Estimated by a model fitted to DFT

Within ML-predicted HSE06, the Mn_i defect directly beside a single Be atom replacing Ga in monoclinic Ga2O3 (remark: shallow levels aren't counted) is found to have a transition level below conduction band (+1/0) of 0.94 eV.
A Ti atom occupying a Si site paired with interstitial Ni in 3C-SiC (space group F-43m) was studied in surrogate HSE06, where its binding energy of the pair in charge state 0 equals 0.37 eV.
Within estimated HSE06, the C_Ga-Ca_Ga pair in wurtzite GaN is found to have a binding energy of the 0 complex of 1.17 eV.
Interstitial F next to interstitial Li in alpha-quartz SiO2 (space group P3221) was studied in ML-predicted HSE06 (remark: shallow levels aren't counted), where its transition level for 0/-2 relative to the VBM equals 7.61 eV.
Within ML-estimated r2SCAN, vacancy-mediated Mg diffusion in TiSi2 (space group Fddd) (C54, on Si's site, paired with a vacancy of Si) is found to have a migration barrier of 1.43 eV.
S on O's site next to Zn on Sn's site in litharge-type SnO was studied in ML-estimated HSE06 (remark: shallow levels aren't counted), where its thermodynamic -1/-2 level above the valence band equals 0.56 eV.
Within ML-HSE06, the Ca_In-O_i complex in bixbyite In2O3 (space group Ia-3) (remark: shallow levels aren't counted) is found to have a thermodynamic charge transition level (+1/0) from the valence band of 1.24 eV.
Within surrogate DFT-HSE06, vanadium migration by the interstitial mechanism in GeO2 (space group P42/mnm) (rutile, charge 0) is found to have a migration barrier of 0.85 eV.
Within ML-HSE06, Zr at a site normally held by Si and H at an interstitial site side by side in beta-Si3N4 (space group P63/m) is found to have a defect-pair binding energy for Zr_Si(0) + H_i(+1) → Zr_Si–H_i(+1) of 0.31 eV.
Au interstitial in charge state +1 in zinc-blende BAs was studied in surrogate HSE06, where its rate-limiting migration barrier equals 1.19 eV.
Within estimated HSE06, the Cd_Hf-Sc_Zr complex in Hf0.5Zr0.5O2 in hafnia's polar orthorhombic form, with Hf and Zr in alternate (001) planes (remark: shallow levels aren't counted) is found to have a position of the 0/-1 level above the VBM of 0.94 eV.
A single Li interstitial adjacent to Cl substituting for O in wurtzite ZnO (space group P63mc) was studied in ML-estimated HSE06, where its binding energy for E_F pinned at mid-gap equals -0.43 eV.
The N-on-C substitution in the first coordination shell of O at an interstitial site in diamond was studied in ML-predicted HSE06 (remark: shallow levels aren't counted), where its +1/-1 ionization level above the VBM equals 2.26 eV.
Within estimated HSE06 hybrid DFT, a defect pair of a fluorine interstitial defect and a vanadium interstitial defect in silicon is found to have a binding energy (positive if they attract) (F_i(+1) + vanadium_i(+1) → F_i–vanadium_i(+2)) of 0.42 eV.
Within ML-HSE06, the first-neighbour pair formed by the Na_Be substitutional defect and an empty Be lattice site in alpha-BeO is found to have a binding energy (positive if they attract) (Na_Be(-1) + v_Be(+1) → Na_Be–v_Be(0)) of 2.2 eV.
A single P atom replacing O in the first coordination shell of the Ti_Sn substitutional defect in rutile SnO2 was studied in ML-estimated HSE06, where its binding energy with the Fermi level at the conduction band's bottom equals 0.2 eV.
Br substituting for O next to Y replacing a Hf atom in monoclinic HfO2 (space group P21/c) was studied in ML-estimated HSE06, where its binding energy (positive if they attract) (Fermi level at mid-gap) equals 0.49 eV.
Within ML-HSE06, a complex of Mg substituting for Zr and Nb occupying one Zr site at nearest-neighbour separation in monoclinic ZrO2 (remark: shallow levels aren't counted) is found to have a transition level above valence band (+2/+1) of 0.51 eV.
Within estimated HSE06, a nearest-neighbor pair of Ga at a Zn site and an Al_In substitution in InGaZnO4 (space group P2/m) (an ordered alloy) is found to have a neutral complex dissociation energy of 0.04 eV.
The nearest-neighbour configuration of a single Na atom replacing Al and the Li-on-Al substitution in alpha-Al2O3 was studied in surrogate HSE06 (remark: shallow levels aren't counted), where its ε(-1/-2) measured down from the conduction band edge equals 6.26 eV.
Within ML-HSE06, a single Ga atom replacing Ge immediately neighbouring the Co_i defect in SiGe, ordered as zinc blende (the real alloy is random) is found to have a binding energy with pair and constituents neutral of 1.53 eV.
Within ML-HSE06, Hf in place of one Zr atom next to In substituting for Si in ZrSiO4 (space group I41/amd) (remark: shallow levels aren't counted) is found to have a (0/-1) level measured from the valence band maximum of 0.71 eV.
Within surrogate HSE06, Cl substituting for O beside Ag substituting for Ti in anatase TiO2 (space group I41/amd) (remark: shallow levels aren't counted) is found to have a transition level above valence band (0/-2) of 1.67 eV.
Substitutional Ag on the Ti sublattice diffusing with a Ti vacancy in TiC (space group Fm-3m) (rock-salt) was studied in ML-predicted r2SCAN, where its energy barrier for diffusion (excluding formation) equals 4.17 eV.